Predictions of a model fitted to DFT for possibly hypothetical materials (not calculations).

[ML-r2SCAN] YIrGa5 (P4/mmm): atomization energy per atom with SOC = 4.0 eV atom⁻¹
[ML-r2SCAN] ScNb2Si2 (P4/mbm): atomization energy per atom with SOC = 6.0 eV atom⁻¹
[ML-r²SCAN+rVV10] Ba2NBr (R-3m): atomization energy per atom with SOC = 4.1 eV atom⁻¹
[ML-r2SCAN] Rb3Mg9Sn3N5 (Ia-3d): atomization energy per atom with SOC = 3.0 eV atom⁻¹
[ML-r2SCAN] Nb2HfIr3 (P-3m1): atomization energy per atom with SOC = 7.0 eV atom⁻¹
[ML-r2SCAN] Mg3PdPt2In3 (P-62m): atomization energy per atom with SOC = 3.5 eV atom⁻¹
[ML-r2SCAN] stannite-type Cu2MgSnS4: atomization energy per atom with SOC = 3.7 eV atom⁻¹
[ML-r2SCAN] Ba28Mg2Nb8N31 (P-1): atomization energy per atom with SOC = 4.9 eV atom⁻¹